Estimates, from a fitted model

Re: ML-estimated stiffness coefficient C44 of Mo3Sb3.81Te3.19
It's 61 GPa. The ML-estimated elastic constant C44 exhibited by Li2AgF3 is 36.4 GPa.